Estimates for ideal, clean interfaces

Formula, Method, Remark, Ideal work of separation [J/m²]
zirconium monosulfide (001) on top of zinc phosphide (001), surrogate r²SCAN+rVV10, this method failed a lab check: work of separation, 0.5
Im-3m Fe(100) on Pnnm Pd2B(010), surrogate r²SCAN+rVV10, -, 3.8